# Predictions of a model fitted to DFT for real and hypothetical materials

Crystal  Symmetry  Case  Theory  Remark  Result
Fe6NbTi  P4/mmm, tetragonal  (101) facet  ML-r2SCAN  -  surface energy σ 2.52 J/m^2
crystalline WAlC2 on top of Al2O3, with 7 interfacial O atoms per nm²  -  -  ML-r2SCAN  a learned potential made the glass; this method failed a lab check  WF_eff 4.50 eV
P-3m1 Tm2O2S (0001) covered by Cccm SrGa2Te4 (010)  -  -  ML-r²SCAN+rVV10 with HSE06 band edges  4f levels left out  valence-band edge of SrGa2Te4 above that of Tm2O2S 1.58 eV
a-SiO2/a-HfO2 heterostructure with a ternary oxide interlayer of 50 cation% Ag and 50 cation% Mg  -  -  ML-r2SCAN  a learned potential made the glass; this method failed a lab check; the HfO2 is largely crystalline  V_t shift -0.789 V
WRe2Te4  P-1  (110) surface  ML-r²SCAN+rVV10  -  surface energy σ 0.43 J/m^2
CdGeAsP  I212121, orthorhombic  Li_Cd defect, at the allowed chemical potentials that minimize its formation energy  ML-r²SCAN with HSE06 band edges  further charges may be stable  defect formation energy E^f for a mid-gap Fermi level 0.41 eV
NaScSe2  P-421m, tetragonal  -  ML-r2SCAN  -  static k value 17.9
R-3m Sb(0001) on Fm-3m Cs2SnCl6(100)  -  -  ML-r²SCAN+rVV10  this method failed a lab check  ideal work of separation (W_sep) 0.14 J/m^2
Nb2NpCsFr2Br18  P-1, triclinic  -  ML-r²SCAN+rVV10  -  CBM effective mass 6.4 m_0
Al3Y3Si2  Cmcm, orthorhombic  -  ML-r2SCAN  -  rigidity modulus 53 GPa
Ir3Ca  P-3m1, trigonal  (01-12) facet  ML-r2SCAN  -  r²SCAN adsorption energy of O -0.98 eV
a-Si0.6Al0.3Ge0.1O1.85  -  -  ML-r²SCAN+rVV10  a learned potential made the glass  mass density 2.55 g cm⁻³
Sr3MgPtO6  R-3c  S on O's site, in the growth that favours it most  ML-r²SCAN with HSE06 band edges  further charges may be stable  defect formation energy E^f for a mid-gap Fermi level 3.04 eV
Bi2Cr4Mg2Cl4O19  P212121, orthorhombic  -  ML-r²SCAN+rVV10  -  estimated bandgap energy 1.89 eV
Cmc21 K2Se3(010) on P-3m1 CaMg2As2(10-11)  -  -  ML-r²SCAN+rVV10  this method failed a lab check  ideal work of separation (W_sep) 0.58 J/m^2
a-Si0.5Ba0.36Sn0.14O1.64  -  -  ML-r²SCAN+rVV10  a learned potential made the glass  mass density 4.22 g cm⁻³
Co5Cd5O13F  Cc, monoclinic  -  ML-r²SCAN+U  -  CBM effective mass 4.1 m_0
P4/nmm LaOBr (001) covered by P41212 SiO2 (101)  -  -  ML-r²SCAN+rVV10 with HSE06 band edges  -  valence-band edge of SiO2 above that of LaOBr -1.54 eV
YNa3Cs2O4  P21/c, monoclinic  -  ML-r2SCAN  -  effective mass (holes) 8.3 m_0
Cr5FrS8  C2/m, monoclinic  -  ML-r2SCAN  -  high-frequency dielectric constant ε_∞ 8.6
SrBi6O20P4  P-1, triclinic  Fe_Bi defect, at the allowed chemical potentials that minimize its formation energy  ML-r²SCAN with HSE06 band edges  further charges may be stable  defect formation energy E^f for a mid-gap Fermi level 1.29 eV
Pd2Ge on 3C-SiC(110)  -  -  ML-r2SCAN  -  interfacial energy 2.13 J/m^2
InMgY  P-62m, hexagonal  (10-10) facet  ML-r2SCAN  -  surface energy σ 1.22 J/m^2
Au2Rh5Ga2InSr  P-6m2, hexagonal  (21-31) facet  ML-RPBE  -  DFT-RPBE adsorption energy E_ads of N 0.03 eV
Fe2Te3IrPd4  Fd-3m, cubic  (111) facet  ML-r2SCAN  -  surface energy σ 0.64 J/m^2
MgCu2GeTe4  I-4, tetragonal  -  ML-r2SCAN  -  rigidity modulus 21.6 GPa
S3O9  R3m, rhombohedral  -  ML-r2SCAN  -  CBM effective mass 0.74 m_0
a-Se0.6Ge0.3S0.1  -  -  ML-r²SCAN+D3  a learned potential made the glass  ΔE_f -0.17 eV atom⁻¹
HfGa2/c-BN (001) Schottky junction  -  -  ML-r2SCAN  -  interfacial energy 3.35 J/m^2
Sb3Y on amorphous ZrO2  -  -  ML-r2SCAN  a learned potential made the glass; this method failed a lab check  WF_eff 3.94 eV
WIrMo2TiZr  P-4m2, tetragonal  -  ML-r2SCAN  -  estimated bandgap energy 0.00 eV
CsIn4Te4  Cmmm  -  ML-r2SCAN  -  E_form -0.56 eV atom⁻¹